Estimated by a model fitted to DFT

1. AlAs [F-43m], C migration by the interstitial mechanism, zinc-blende, charge +2: ML-r2SCAN rate-limiting migration barrier 0.92 eV
2. ZnO, N interstitial in charge state 0, wurtzite: ML-predicted r2SCAN migration barrier 1.64 eV
3. GaP [F-43m], Sr migration by the vacancy mechanism, zinc-blende, on Ga's site, paired with a vacancy of Ga, charge -4: ML-HSE06 kinetic barrier to long-range diffusion 2.45 eV
4. HfO2, Ti(i), q = +3, monoclinic: ML-HSE06 kinetic barrier to long-range diffusion 2.6 eV
5. Pt [Fm-3m], Ge_Pt bound to a nearest-neighbour Pt vacancy, fcc: ML-estimated r2SCAN activation energy for migration 0.95 eV
6. BN, interstitially diffusing Br with charge -1, zinc-blende: estimated HSE06 migration energy 2.47 eV
7. ZrSiO4 [I41/amd], Fe in interstitial configuration in charge state +1, zircon-type: ML-r2SCAN long-range migration barrier 0.44 eV
8. zinc-blende BAs, Hf on B moving with a neighbouring V_B carrying total charge 0: ML-predicted r2SCAN migration barrier 3.96 eV
9. ZnSe [F-43m], Nb_Zn + V_Zn complex [+1], zinc-blende: ML-r2SCAN migration enthalpy 1.72 eV
10. rhombohedral LiTaO3, +1 state of As on the O site paired with a O vacancy: estimated HSE06 migration energy 2.47 eV
11. SnO2 [P42/mnm], +1 state of In_i, rutile: estimated r2SCAN migration barrier 0.64 eV
12. SiGe [F-43m, no. 216], interstitial vanadium diffusion, ordered zinc-blende, singly positive: ML-HSE06 migration barrier 1.14 eV
13. 4H-SiC, vacancy-assisted O on C sites (with V_C) in charge state -2: estimated HSE06 migration barrier 3.8 eV
14. germanium, +3 state of Cr on interstitial sites: surrogate HSE06 long-range migration barrier 1.01 eV
15. MgO [Fm-3m], C migration by the vacancy mechanism, rock-salt, on Mg's site, paired with a vacancy of Mg, charge 0: ML-HSE06 migration barrier 2.94 eV
16. YF3, Ta interstitial with charge +3, orthorhombic: ML-HSE06 migration barrier 1.95 eV